Predictions of a model fitted to DFT for materials that may not exist (not simulated directly):

We ran ML-r²SCAN + SOC on Sr(ClO2)2 [Ccce] and found that its valence spin splitting is 0.00 meV. When AgAl5Te8 [P-42m] is calculated with ML-r²SCAN + SOC, the valence spin splitting is 0.01 meV. We ran ML-r²SCAN + SOC on Mg2S2Se6 [C2/m] and found that its valence spin splitting is 0.00 meV. We ran ML-r²SCAN + SOC on Na2CsBTeS2 [Pmmn] and found that its valence spin splitting is 0.00 meV. We ran ML-r²SCAN + SOC on TcCs2Br6 [Fm-3m] and found that its valence spin splitting is 0.00 meV. We ran ML-r²SCAN + SOC on Rb3KMn2Br8 [P-3m1] and found that its valence spin splitting is 0.00 meV. We ran ML-r²SCAN + SOC on GeTeW2S5 [C2/m] and found that its valence spin splitting is 0.01 meV. We ran ML-r²SCAN + SOC on YSbO4 [P-1] and found that its valence spin splitting is 0.00 meV. When ThP2O7 [Pca21] is calculated with ML-r²SCAN + SOC, the valence spin splitting is 1.10 meV. We ran ML-r²SCAN + SOC on Ni2AgPS4 [Pmn21] and found that its valence spin splitting is 0.48 meV. We ran ML-r²SCAN + SOC on Sr2FeH4 [Pnma] and found that its valence spin splitting is 0.00 meV. We ran ML-r²SCAN + SOC on CdAsP [P3m1] and found that its valence spin splitting is 1.28 meV. We ran ML-r²SCAN + SOC on Ca2SrRb3F9 [P-3m1] and found that its valence spin splitting is 0.00 meV. We ran ML-r²SCAN + SOC on BiCa4SbBr2 [P2/m] and found that its valence spin splitting is 0.00 meV. When BeYSiBO6 [P-1] is calculated with ML-r²SCAN + SOC, the valence spin splitting is 0.00 meV. When SrSi3C2N6 [P63] is calculated with ML-r²SCAN + SOC, the valence spin splitting is 0.07 meV. When Na2Sc2CdSiS9 [P-6m2] is calculated with ML-r²SCAN + SOC, the valence spin splitting is 0.01 meV. We ran ML-r²SCAN + SOC on Pb3Na2Cl8 [C2/m] and found that its valence spin splitting is 0.00 meV. We ran ML-r²SCAN + SOC on CsMg2K2Cl7 [C2/c] and found that its valence spin splitting is 0.00 meV. We ran ML-r²SCAN + SOC on TlNaSe5 [Cm] and found that its valence spin splitting is 4.75 meV. When Cu2As2SeCs3 [Pc] is calculated with ML-r²SCAN + SOC, the valence spin splitting is 3.80 meV. We ran ML-r²SCAN + SOC on TiZn2GeO6 [R3] and found that its valence spin splitting is 6.03 meV. We ran ML-r²SCAN + SOC on Ca3Mn6Nb4Te11O50 [P1] and found that its valence spin splitting is 0.03 meV. We ran ML-r²SCAN + SOC on Rb2Fr6H5F3 [P-42m] and found that its valence spin splitting is 0.03 meV. We ran ML-r²SCAN + SOC on C10H10Br8Ge2Sn [P-1] and found that its valence spin splitting is 0.00 meV. When C4H14Cl2O10Te2V2 [P-1] is calculated with ML-r²SCAN + SOC, the valence spin splitting is 0.00 meV. We ran ML-r²SCAN + SOC on SbP2N4 [R3m] and found that its valence spin splitting is 0.29 meV. When SnAl4S4 [Pa-3] is calculated with ML-r²SCAN + SOC, the valence spin splitting is 0.00 meV. We ran ML-r²SCAN + SOC on HfCaSrSe2S2 [Cmc21] and found that its valence spin splitting is 0.02 meV. We ran ML-r²SCAN + SOC on Al2MgAs2Te [Cmc21] and found that its valence spin splitting is 0.13 meV. When AgCu2YSr2O6 [P1] is calculated with ML-r²SCAN + SOC, the valence spin splitting is 0.25 meV. We ran ML-r²SCAN + SOC on Cs2PoCl6 [Fm-3m] and found that its valence spin splitting is 0.00 meV.